At the ML-r2SCAN level, tetragonal Mg-Zn-In-Mo compound MgZn$_{2}$InMo$_{3}$ (P$\bar{4}$, no. 81) shows a formation energy from the elements of 0.1 eV/atom.

At the ML-r2SCAN level, the (111) facet of orthorhombic cobalt monoboride (Cmcm, no. 63) shows a r²SCAN ΔE$_{ads}$(O) of -0.7 eV.